Surrogate-model predictions

Pm-3m ScRh3(110) on a Fm-3m Li2Te(111) substrate; estimated r2SCAN+rVV10 (remark: this method failed a lab check: work of separation); W_sep 1.58 J/m²
P4/mmm FePd(101) on an I-42d CuBS2(110) substrate; estimated r2SCAN+rVV10 (remark: this method failed a lab check: work of separation); W_sep 1.55 J/m²
Pnma SrCO3(101) on an I-42m Zr3GeO8(001) substrate; estimated r2SCAN+rVV10; W_sep 0.9 J/m²
C2/c Ta6S(001) on a P4/mmm CuAu(101) substrate; estimated r2SCAN+rVV10; W_sep 4.13 J/m²
P63/mmc Ru(10-10) on P42/mnm MgF2(100); estimated r2SCAN+rVV10 (remark: this method failed a lab check: work of separation); W_sep 0.52 J/m²
Zr(0001) in contact with SrO-terminated cubic perovskite-type SrTiO3(001); estimated r2SCAN+rVV10 (remark: this method failed a lab check: a work of adhesion's change between two substrates); W_sep 1.69 J/m²
F-43m LuNiSb(110) on F-43m ZrCoBi(110); estimated r2SCAN+rVV10; W_sep 3.48 J/m²
R32 Ni3S2(10-11) on Fd-3m Ge(100); estimated r2SCAN+rVV10 (remark: this method failed a lab check: work of separation); W_sep 1.6 J/m²
Pnma PtGe(001) on Pa-3 MgTe2(100); estimated r2SCAN+rVV10 (remark: this method failed a lab check: work of separation); W_sep 0.83 J/m²
Cmcm ScSi(010) on a C2/m As2Te3(001) substrate; estimated r2SCAN+rVV10 (remark: this method failed a lab check: work of separation); W_sep 1.71 J/m²
I4/mmm Ba2PbO4(001) on a Pnnm RuAs2(101) substrate; estimated r2SCAN+rVV10; W_sep 1.51 J/m²
I4/m Nb4N5(100) on a P63/mmc TiSe(10-10) substrate; estimated r2SCAN+rVV10; W_sep 1.64 J/m²
P63/mmc CuS(0001) on a P4/mmm MnGa(001) substrate; estimated r2SCAN+rVV10; W_sep 3.28 J/m²
P63/mcm Y5Ge3(0001) on a P63/mmc Ta4AlC3(0001) substrate; estimated r2SCAN+rVV10; W_sep 3.41 J/m²
P-62m Pd2Si(10-10) on a Fm-3m PtSn2(110) substrate; estimated r2SCAN+rVV10; W_sep 2.24 J/m²
P42/mnm RuO2(100) on a Fm-3m ZrO2(111) substrate; estimated r2SCAN+rVV10 (remark: this method failed a lab check: work of separation); W_sep 2.07 J/m²
Pm-3m LaPd3(100) on a Fm-3m Ir(100) substrate; estimated r2SCAN+rVV10; W_sep 4.46 J/m²
P42/n Nb3Si(100) on a P4/mmm CoPt(001) substrate; estimated r2SCAN+rVV10; W_sep 4.72 J/m²
Fm-3m TaC(100) on a Pm-3m PbTiO3(100) substrate; estimated r2SCAN+rVV10 (remark: this method failed a lab check: work of separation); W_sep 1.51 J/m²
Fm-3m Al(110) on a P63/mmc CuScO2(10-10) substrate; estimated r2SCAN+rVV10 (remark: this method failed a lab check: work of separation); W_sep 1.08 J/m²
Pm-3m Fe4N(111) on a P4/mmm FePt(001) substrate; estimated r2SCAN+rVV10; W_sep 5.45 J/m²
P4/nmm HfSiS(001) on a P4/mbm Nb3B2(111) substrate; estimated r2SCAN+rVV10; W_sep 2.03 J/m²
Im-3m Ta(111) on a P4/nmm LaCuOS(001) substrate; estimated r2SCAN+rVV10 (remark: this method failed a lab check: work of separation); W_sep 3.49 J/m²
P6/mmm YB2(11-20) on a Pnnm OsP2(101) substrate; estimated r2SCAN+rVV10 (remark: this method failed a lab check: work of separation); W_sep 3.21 J/m²